InP/Cd<sub>0.9375</sub>Mg<sub>0.0625</sub>S<sub>0.875</sub>Te<sub>0.125</sub>, coherently strained to (001)-oriented GaSb was studied in ML-HSE06 + spin-orbit coupling (remark: this method failed a lab check), where its conduction band step from InP to Cd<sub>0.9375</sub>Mg<sub>0.0625</sub>S<sub>0.875</sub>Te<sub>0.125</sub> equals 0.04 eV.